Estimates for ideal, clean interfaces

crystal  functional  remark  work of separation [J/m²]
hexagonal MgB2(0001)/hexagonal SrPd5(0001) stack  ML-estimated r2SCAN+rVV10  -  4.06
tetragonal CuAu(110)/tetragonal Hf2Ge(211) stack  ML-estimated r2SCAN+rVV10  -  3.26
Cmcm InPO4(011) on Cm AlGa3N4(010) [wurtzite (11-20)]  ML-estimated r2SCAN+rVV10  -  1.42
Pnma IrSi(101) on P63/mcm Hf5Ge3(10-10)  ML-estimated r2SCAN+rVV10  -  4.28
tetragonal MnO2(101)/marcasite-type OsSb2(010) stack  ML-estimated r2SCAN+rVV10  -  1.32
I4/mcm TiSb2(110) on P-62m Pd2Ge(10-10)  ML-estimated r2SCAN+rVV10  -  2.38
tetragonal Hf3Si2(110)/monoclinic TaS3(10-1) stack  ML-estimated r2SCAN+rVV10  -  3.22
kagome CoSn(20-21)/tetragonal AgYTe2(001) stack  ML-estimated r2SCAN+rVV10  this method failed a lab check: work of separation  0.98
C15 YNi2(111)/antiperovskite Na3OCl(110) stack  ML-estimated r2SCAN+rVV10  this method failed a lab check: work of separation  1.58
fcc Pt(100)/orthorhombic BaBr2(100) stack  ML-estimated r2SCAN+rVV10  this method failed a lab check: work of separation  0.9
B2 PrMg(100)/SiO2(001) [P41212] stack  ML-estimated r2SCAN+rVV10  this method failed a lab check: work of separation  2.85
FeB-type ZrGe(001)/trigonal Ho2O2Se(01-11) stack  ML-estimated r2SCAN+rVV10  this method failed a lab check: work of separation  1.25